Task: estimate the ML-r2SCAN with HSE06 band edges result for interstitial S in K2AlP2S7 in C2/m (in the growth that favours it most) (remark: further charges may be stable).
Answer: formation energy for EF in the middle of the band gap 0.60 eV

Task: estimate the ML-r2SCAN+rVV10 result for a TaRu(111) (P4/mmm)/NdPt2(111) (Fd-3m) junction (remark: this method failed a lab check).
Answer: ideal work of separation 4.16 J/m2

Task: estimate the ML-r2SCAN+rVV10 result for glassy La68N32 (2.558 g/cm3) (remark: a learned potential made the glass).
Answer: ΔEf -0.75 eV per atom

Task: estimate the ML-r2SCAN meta-GGA result for Fe5AuAl6 in P2/m.
Answer: E_f -0.23 eV per atom

Q: What does ML-HSE06 + spin-orbit coupling give for In0.0625Ga0.9375As/Si0.4375Ge0.5625 on Si0.25Ge0.75(001) (remark: this method failed a lab check)?
A: The valence band offset Ev(In0.0625Ga0.9375As) − Ev(Si0.4375Ge0.5625) is -0.14 eV.

Q: What does ML-r2SCAN+rVV10 give for Ba2Mg2As2O in P63/mmc?
A: The predicted Eg is 1.52 eV.

Task: estimate the ML-r2SCAN meta-GGA result for a neutral Ga vacancy defect in Mg6PdGa3 in P21/m (Ga-rich growth conditions).
Answer: formation enthalpy 0.45 eV

Q: What does ML-r2SCAN+rVV10 give for the (111) surface of K2PtRh2Se6 in C2/m?
A: The surface energy is 0.65 J/m2.